* Pm-3m ScAl3(111) on Cmcm DyCl3(010): ML-r2SCAN+rVV10 (remark: this method failed a lab check) work of separation 0.22 J/m²